Estimated by a model fitted to DFT

surrogate DFT-r2SCAN run on rhombohedral YOF, interstitial hafnium diffusion, +4 charge state finished: migration barrier = 2.51 eV
ML-estimated DFT-HSE06 run on θ-Al2O3 (C2/m), lanthanum substitutional on aluminum next to a lithium substitutional on aluminum finished: pairing energy for neutral defects (isolated defects minus complex) = 1.16 eV
ML-estimated DFT-HSE06 run on wurtzite ZnO (P63mc), C on O's site next to a vacancy of O finished: pairing energy for (C_O-V_O)^{+1} from C_O^{0} + V_O^{+1} (isolated defects minus complex) = 1.01 eV
ML-predicted DFT-HSE06 run on CuAu-I ordered InGaAs2, calcium substitutional on gallium next to an indium vacancy, atomically ordered alloy (remark: shallow levels aren't counted) finished: E(0/−1) - E_VBM = 0.36 eV
estimated DFT-HSE06 run on diamond cubic Si (Fd-3m), interstitial Cl next to interstitial H finished: pairing energy for (Cl_i-H_i)^{0} from Cl_i^{+1} + H_i^{-1} (isolated defects minus complex) = 1.72 eV
surrogate DFT-HSE06 run on α-quartz SiO2 (P3221), sodium interstitial next to interstitial oxygen finished: pairing energy for (Na_i-O_i)^{+1} from Na_i^{+1} + O_i^{0} (isolated defects minus complex) = 0.22 eV
surrogate DFT-HSE06 run on Si2N2O (Cmc21), Cl on N's site next to In on Si's site finished: pairing energy for p-type limit, EF = Ev (isolated defects minus complex) = 1.2 eV
ML-estimated DFT-HSE06 run on zinc blende ZnS (F-43m), hafnium substitutional on zinc next to a nitrogen substitutional on sulfur finished: pairing energy for (Hf_Zn-N_S)^{+1} from Hf_Zn^{+2} + N_S^{-1} (isolated defects minus complex) = 1.45 eV
ML-estimated DFT-HSE06 run on 3C-SiC (F-43m), beryllium substitutional on silicon next to an indium substitutional on carbon finished: pairing energy for (Be_Si-In_C)^{+1} from Be_Si^{0} + In_C^{+1} (isolated defects minus complex) = 3.54 eV
estimated DFT-HSE06 run on alpha-quartz GeO2 (P3121), interstitial C next to interstitial Li finished: pairing energy for (C_i-Li_i)^{0} from C_i^{-1} + Li_i^{+1} (isolated defects minus complex) = 2 eV
surrogate DFT-HSE06 run on 2H-AlN, arsenic substitutional on nitrogen next to a manganese substitutional on aluminum (remark: shallow levels aren't counted) finished: E(+2/+1) - E_VBM = 1.19 eV
surrogate DFT-HSE06 run on rutile SnO2, interstitial niobium diffusion, +2 charge state finished: migration barrier = 1.58 eV
ML-predicted DFT-HSE06 run on beta-Ga2O3, boron substitutional on gallium next to a chlorine interstitial finished: pairing energy for (B_Ga-Cl_i)^{-1} from B_Ga^{0} + Cl_i^{-1} (isolated defects minus complex) = 0.87 eV
surrogate DFT-HSE06 run on zinc blende GaAs, phosphorus substitutional on gallium next to a rhenium substitutional on gallium finished: pairing energy for n-type limit, EF = Ec (isolated defects minus complex) = 0.32 eV
ML-predicted DFT-HSE06 run on zinc-blende InP (F-43m), Ga on P's site next to Mg on In's site finished: pairing energy for (Ga_P-Mg_In)^{+3} from Ga_P^{+4} + Mg_In^{-1} (isolated defects minus complex) = 1.7 eV
ML-DFT-HSE06 run on 2H-WS2 (P63/mmc), chromium interstitial next to a hydrogen interstitial (remark: shallow levels aren't counted) finished: E(+1/0) - E_VBM = 1.26 eV
ML-DFT-HSE06 run on monoclinic HfO2, carbon substitutional on hafnium next to a hydrogen interstitial finished: pairing energy for (C_Hf-H_i)^{-3} from C_Hf^{-2} + H_i^{-1} (isolated defects minus complex) = 1.91 eV
surrogate DFT-r2SCAN run on zircon-type HfSiO4, interstitial titanium diffusion, +3 charge state finished: migration barrier = 0.62 eV
ML-DFT-HSE06 run on hexagonal La2O3 (P-3m1), Se on O's site next to interstitial H finished: pairing energy for neutral defects (isolated defects minus complex) = 0.4 eV
estimated DFT-HSE06 run on zinc-blende SiGe (F-43m), Sb on Ge's site next to interstitial F, an ordered alloy finished: pairing energy for neutral defects (isolated defects minus complex) = 1.55 eV
surrogate DFT-HSE06 run on monoclinic HfZrO4 (Pc), cadmium substitutional on zirconium next to a carbon interstitial, atomically ordered alloy finished: pairing energy for (Cd_Zr-C_i)^{-1} from Cd_Zr^{-2} + C_i^{+1} (isolated defects minus complex) = 1.07 eV
ML-predicted DFT-HSE06 run on h-BN (P63/mmc), carbon substitutional on nitrogen next to an yttrium substitutional on boron finished: pairing energy for neutral defects (isolated defects minus complex) = 0.74 eV
ML-estimated DFT-HSE06 run on 2H-MoS2, beryllium substitutional on molybdenum next to a beryllium substitutional on molybdenum (remark: shallow levels aren't counted) finished: E_CBM - E(−2/−3) = 0.41 eV
ML-estimated DFT-HSE06 run on hexagonal GaN, lanthanum substitutional on gallium next to a gallium vacancy (remark: shallow levels aren't counted) finished: E(−2/−3) - E_VBM = 2.31 eV